Compound  Symmetry  Functional  Hole effective mass [m₀]
AcGdErVO6  R-3  ML-DFT-r2SCAN  11
Al2SeS  P3m1  ML-DFT-r2SCAN  0.7